However they are worded, all statements below give machine-learned estimates of the named method's results, not calculations or measurements. Some random noise has been added.

The dopant segregation energy (best interface site relative to the semiconductor interior, negative if the interface is preferred) obtained with ML-r2SCAN meta-GGA for an interstitial vanadium atom at the interface between BeAu (relaxed from COD 1510595) and Si (001) (remark: an idealized interface) is -1.9 eV.
This section concerns the Cu interstitial at the junction of a-SiO₂ and SiGe₃ (001) (remark: an idealized interface; a learned potential made the glass), whose interfacial dopant segregation energy in ML-r2SCAN meta-GGA is -0.9 eV.
Applied to N at an interstitial site at the interface that Si (001) forms with RhSb (relaxed from COD 9009911) (remark: an idealized interface), ML-r2SCAN meta-GGA gives the segregation energy per atom (most stable interface position minus a position inside the semiconductor) as about -2.22 eV.
With the ML-r2SCAN meta-GGA functional, the segregation energy per dopant atom for interstitial H at the junction of TaSi₂ and Ge (110) (remark: an idealized interface) works out to -1.2 eV.
Based on ML-r2SCAN meta-GGA, the segregation energy for CaGe₂ on Si (111) with B substituting for Si at the interface (remark: an idealized interface) is estimated at about 0.2 eV.
Within the ML-r2SCAN meta-GGA approximation, the energy of segregation (dopant at the optimal interface site minus dopant in the semiconductor) for Ir₂Si on SiGe (001) with one Ti atom in an interstitial position at the interface (remark: an idealized interface) takes the value about -3.1 eV.
Method: ML-r2SCAN meta-GGA; property: best-site segregation energy; structure: the Pt_i defect at the buried interface of a-Sc₀.₆La₀.₄O₁.₅-covered Si (001) (remark: an idealized interface; a learned potential made the glass); value: 0.2 eV.
For the interfacial segregation energy (energy at the preferred interface site, taking the semiconductor interior as zero) of substitutional As on the Ge site at the Ge (110) face beneath a layer of Nb₃Ge (remark: an idealized interface), ML-r2SCAN meta-GGA yields -1.3 eV.
Here the best-site segregation energy (interface minus semiconductor interior) for substitutional Se on the Si site at the plane of contact between ScIr (relaxed from COD 1537629) and Si (110) (remark: an idealized interface) is given by ML-r2SCAN meta-GGA as -2.4 eV.
The ML-r2SCAN meta-GGA result for the dopant segregation energy (positive if the dopant prefers the semiconductor interior to every interface site) of the BeAu/Si (111) interface with a single Fe interstitial (remark: an idealized interface) is about -1.6 eV.
For an interstitial Au atom at the interface between Lu and SiGe (001) (remark: an idealized interface), the dopant segregation energy (positive if the dopant prefers the semiconductor interior to every interface site) at the ML-r2SCAN meta-GGA level of theory is about -3.92 eV.
For the ScNiSi/Si (001) interface with substitutional Sn (remark: an idealized interface), the ML-r2SCAN meta-GGA dopant segregation energy (positive if the dopant prefers the semiconductor interior to every interface site) is about -0.2 eV.
ML-r2SCAN meta-GGA interface segregation energy (referenced to the dopant inside the semiconductor, negative if the best interface site attracts it) for Sb on the Si sublattice sitting between the Sb film and the Si (001) surface (remark: an idealized interface): about -0.59 eV.
Within the ML-r2SCAN meta-GGA approximation, the dopant segregation energy for an interface between GdSi and Si (110) containing the Te-on-Si substitution (remark: an idealized interface) takes the value -3.8 eV.
With exchange and correlation described by ML-r2SCAN meta-GGA, the dopant segregation energy (best interface site relative to the semiconductor interior, negative if the interface is preferred) for the Bi_Si substitutional defect at the Mg/Si (111) interface (remark: an idealized interface) is -1.3 eV.
As for an extra Sc atom between lattice sites at the boundary between Si (001) and a film of a-Ta₀.₇La₀.₃O₂.₂ (remark: an idealized interface; a learned potential made the glass), the bulk-to-interface segregation energy with ML-r2SCAN meta-GGA comes out at -4.54 eV.
Going by ML-r2SCAN meta-GGA, the interface segregation energy (lowest-energy interface site minus semiconductor bulk site) for Bi occupying one Ge site located at the Ge (001)/YPb₃ boundary (remark: an idealized interface) should be about -1.79 eV.
The ML-r2SCAN meta-GGA functional places the interfacial dopant segregation energy for the Zr_i defect at the boundary between Si (001) and a film of ScNiGa₂ (remark: an idealized interface) at -2.7 eV.
